# Machine-learning estimates

crystal, symmetry, case, theory, remark, result
glassy (TiO2)0.494(La2O3)0.235(ZrO2)0.16(SiO2)0.111, -, -, ML-r²SCAN with HSE06's shift, a learned potential made the glass; this method failed a lab check, estimated Tauc gap 4.53 eV
K4SnGeSe6, P1, "(010) surface, from the bulk band edges", ML-r²SCAN+rVV10, -, ionization energy 4.45 eV
AgMoO6P, #62, -, ML-r²SCAN, -, electronic permittivity by r2SCAN 4.08
Sr4TeSe3, #13, calculated at 300 K, ML-r²SCAN+rVV10, -, isotopically pure lattice thermal conductivity 6.6 W/(m K)
glassy (B2O3)0.639(TiO2)0.361, -, -, ML-r²SCAN+rVV10, a learned potential made the glass, Young's modulus 43.6 GPa
BaPb2H2(CO3)2, #166, -, ML-r²SCAN+rVV10, -, hole mass 1.83 m_e
Cu4Te3Se, Pmm2, (021) surface, ML-RPBE, -, work function 4.97 eV
Hf5Ga3/Si (111) Schottky contact, -, -, ML-r²SCAN with HSE06 band edges, this method failed a lab check, electron barrier 0.37 eV
Be9B8Te4, Cccm, -, ML-r²SCAN, -, shear modulus 43.1 GPa
amorphous Al56Hf33Si11 oxynitride with 46% N, -, -, ML-r²SCAN with HSE06's shift, a learned potential made the glass; this method failed a lab check, estimated Tauc gap 4.02 eV
GaLiBr3, #11, -, ML-r²SCAN+rVV10, -, electron effective mass 1.46 electron masses
glassy (HfO2)0.783(La2O3)0.087(PbO)0.13, -, -, ML-r²SCAN, a learned potential made the glass, static dielectric constant 21.0
junction between Hg0.3125Zn0.4375Cd0.25Se0.625Te0.375 and GaSb on a (001) GaSb substrate, -, -, ML-HSE06+SOC, this method failed a lab check, electron barrier from the first layer into the second 0.56 eV
Zr3N4(010) slab, #62, -, ML-r²SCAN, -, surface energy 1.73 J/m²
CdS0.875Te0.125/Hg0.375Cd0.625S0.6875Te0.3125 on ZnTe(001), -, -, ML-HSE06+SOC, this method failed a lab check, hole barrier from the first layer into the second -0.40 eV
ZnB2ZrN4(102) slab, #121, -, ML-r²SCAN, -, ionization energy 4.74 eV